Machine-learning estimates, not calculations

Formula	Space group	Case	Theory	Result
cuprite Cu2O	-	single Co interstitial paired with the V_Cu defect at nearest-neighbour distance	ML-HSE06	reaction energy gain for v_Cu(-1) + Co_i(+2) → v_Cu–Co_i(+1) 2.82 eV
diamond-cubic Ge	-	interstitial Cu paired with substitutional N on the Ge site at nearest-neighbour distance	ML-predicted HSE06	binding energy of the neutral pair 1.48 eV
silicon	-	vacant Si site and the Na interstitial on neighbouring sites	surrogate HSE06	neutral binding energy 1.45 eV
zinc-blende SiGe	-	I_Si-Sn_Ge complex, an ordered alloy	estimated HSE06	energy lowering upon pairing, I_Si(+1) + Sn_Ge(0) → I_Si–Sn_Ge(+1) 0.26 eV
4H-SiC	P63mc	iron replacing a silicon atom beside arsenic on the silicon site	ML-HSE06	pair binding energy (As_Si(+1) + Fe_Si(-2) → As_Si–Fe_Si(-1)) 0.91 eV
bixbyite In2O3	-	Si-on-In substitution in the first coordination shell of Cl at an interstitial site	estimated HSE06	binding energy (Fermi level at mid-gap) 0.3 eV
wurtzite ZnO	P63mc	nearest-neighbour pair of Mo at a site normally held by Zn and one In atom in place of a host Zn atom	ML-predicted HSE06	energy gain upon In_Zn(+1) + Mo_Zn(+2) → In_Zn–Mo_Zn(+3) -0.87 eV
monoclinic HfO2	-	C_O-W_Hf pair	ML-predicted HSE06	binding energy for C_O(+3) + W_Hf(+1) → C_O–W_Hf(+4) 0.51 eV